Li4ThTe4 (C2/m) / ML-r²SCAN shifted to the HSE06 gap + SOC / birefringence Δn at 589 nm 0.221
Ca2SeS (R-3m) / ML-r²SCAN+rVV10 shifted to the HSE06 gap / birefringence Δn at 589 nm 0.0031
Ba2Ag2SbN (P21) / ML-r²SCAN+rVV10 shifted to the HSE06 gap / birefringence Δn at 589 nm 0.74
Sr6Mg5B2Si11O36 (P1) / ML-r²SCAN shifted to the HSE06 gap / birefringence Δn at 589 nm 0.0130